Surrogate-model predictions

Task: estimate the ML-predicted HSE06 result for a complex of Sc replacing a Hf atom and a Si_Hf substitution in monoclinic HfO2 (remark: shallow levels aren't counted).
Answer: 0/-1 level below the conduction band minimum 4.71 eV

Task: estimate the ML-HSE06 result for O on N's site next to interstitial Mn in wurtzite AlN (remark: shallow levels aren't counted).
Answer: +3/+2 level below the conduction band minimum 4.29 eV

Task: estimate the surrogate HSE06 result for Nb occupying one Ga site directly beside one C atom in place of a host P atom in zinc-blende GaP (remark: shallow levels aren't counted).
Answer: depth of the 0/-1 level below the CBM 0.68 eV

Q: What does estimated HSE06 give for the B_Si substitutional defect next to Cu at an interstitial site in α-quartz SiO2 (remark: shallow levels aren't counted)?
A: The depth of the +1/0 level below the CBM is 5.04 eV.

Q: What does ML-predicted HSE06 give for the nearest-neighbour pair of one Cl atom in an interstitial position and substitutional Ca on the Al site in alpha-Al2O3 [R-3c] (remark: shallow levels aren't counted)?
A: The E_C − ε(+2/+1) is 7.72 eV.

Q: What does ML-predicted HSE06 give for the Cu_i-Ga_i pair in wurtzite GaN (remark: shallow levels aren't counted)?
A: The +2/0 transition level relative to the CBM (downward) is 0.5 eV.

Task: estimate the ML-estimated HSE06 result for a B_Zr substitution paired with a Ta atom occupying a Zr site in zircon, ZrSiO4 (remark: shallow levels aren't counted).
Answer: depth of the -2/-3 level below the CBM 0.27 eV